Machine-learning estimates for possibly hypothetical materials (not first-principles results)

crystal  space group  theory  estimated VBM–CBM gap [eV]
C10H9CuN2O8  P-1  ML-HSE06  3.42